Estimates from a network trained on simulations for possibly hypothetical materials (not calculations):

We ran ML-DFT (r2SCAN) on orthorhombic Pa2Ni9P (space group Immm, no. 71) and found that its plasma frequency is 2.32 eV.
When triclinic SrMg18In4As3Pt3 (space group P1, no. 1) is calculated with ML-DFT (r2SCAN), the plasma frequency is 2.88 eV.
We ran ML-r2SCAN+rVV10, from the Fermi surface on tetragonal Ra2TaSe4 (space group I4/mmm, no. 139) and found that its mean plasma frequency is 2.40 eV.
We ran ML-DFT (r2SCAN) on orthorhombic LaRh6In5 (space group Cmmm, no. 65) and found that its plasma frequency is 3.41 eV.
When In2Ga6Co3Au6 (space group C2/m) is calculated with ML-DFT (r2SCAN), the plasma frequency is 3.58 eV.
When rhombohedral Eu4SSn3 (space group R32, no. 155) is calculated with ML-DFT (r2SCAN), the plasma frequency is 1.07 eV.
We ran ML-DFT (r2SCAN) on monoclinic ScNi3Ge2 (space group C2/m, no. 12) and found that its plasma frequency is 2.80 eV.
We ran ML-DFT (r2SCAN) on monoclinic Hf4Ru2Al5 (space group P2/m, no. 10) and found that its plasma frequency is 3.54 eV.
When hexagonal HfTi4Nb2 (space group P6/mmm, no. 191) is calculated with ML-DFT (r2SCAN), the plasma frequency is 2.77 eV.
When rhombohedral Ga2Cd3AgF12 (space group R-3m, no. 166) is calculated with ML-DFT (r2SCAN), the plasma frequency is 1.57 eV.
We ran ML-DFT (r2SCAN) on rhombohedral Sr3Pd8Cu (space group R3m, no. 160) and found that its plasma frequency is 3.01 eV.
We ran ML-DFT (r2SCAN) on SrCuIn5 (space group Cmmm) and found that its plasma frequency is 5.72 eV.
We ran ML-DFT (r2SCAN) on MgAg2Y2 (space group C2/m) and found that its plasma frequency is 3.27 eV.
We ran ML-DFT (r2SCAN) on Ta4Ti2Al15V8Ni (space group P4/mmm) and found that its plasma frequency is 2.79 eV.
When triclinic Ag2MgAu2 (space group P1, no. 1) is calculated with ML-DFT (r2SCAN), the plasma frequency is 6.95 eV.
We ran ML-DFT (r2SCAN) on tetragonal Pd5Si2F2 (space group I-4, no. 82) and found that its plasma frequency is 2.86 eV.
When tetragonal Co3Ga2Rh (space group P4/mmm, no. 123) is calculated with ML-DFT (r2SCAN), the plasma frequency is 4.47 eV.
We ran ML-DFT (r2SCAN) on Y4Lu2Al17Cr8Ni3 (space group Pmm2) and found that its plasma frequency is 1.77 eV.
We ran ML-DFT (r2SCAN) on hexagonal ZrCo3Si2 (space group P6/mmm, no. 191) and found that its plasma frequency is 4.56 eV.
When orthorhombic HfZrN (space group Cmmm, no. 65) is calculated with ML-r2SCAN, from the Fermi surface, the mean plasma frequency is 4.04 eV.
When orthorhombic Sc3Mn5Cr5Fe3 (space group Cmcm, no. 63) is calculated with ML-DFT (r2SCAN), the plasma frequency is 1.52 eV.
When HfZrSeCu (space group Amm2) is calculated with ML-DFT (r2SCAN), the plasma frequency is 3.37 eV.
We ran ML-DFT (r2SCAN) on ThRh2Si2 (space group Im-3m) and found that its plasma frequency is 3.94 eV.
We ran ML-DFT (r2SCAN) on orthorhombic Li5Mn6Pd9Pt6O4 (space group Pmma, no. 51) and found that its plasma frequency is 2.75 eV.
We ran ML-DFT (r2SCAN) on tetragonal Y2IrPt3Au4 (space group P-4m2, no. 115) and found that its plasma frequency is 3.53 eV.
We ran ML-DFT (r2SCAN) on CoRuRh2 (space group P4/mmm) and found that its plasma frequency is 6.00 eV.
We ran ML-r2SCAN+rVV10, from the Fermi surface on orthorhombic Cu6Ge10BiTe14 (space group Cmmm, no. 65) and found that its mean plasma frequency is 2.55 eV.
When Rh2ZnIn8 (space group C2/m) is calculated with ML-DFT (r2SCAN), the plasma frequency is 4.45 eV.
When tetragonal Ti3Si3C5F (space group I4/mmm, no. 139) is calculated with ML-DFT (r2SCAN), the plasma frequency is 3.85 eV.
We ran ML-DFT (r2SCAN) on tetragonal Sc5Cu4Al (space group P4/mmm, no. 123) and found that its plasma frequency is 4.33 eV.
When Ta10Mg7 (space group P-31m) is calculated with ML-DFT (r2SCAN), the plasma frequency is 2.91 eV.
We ran ML-DFT (r2SCAN) on tetragonal PmPd2Au4 (space group I4/mmm, no. 139) and found that its plasma frequency is 4.52 eV.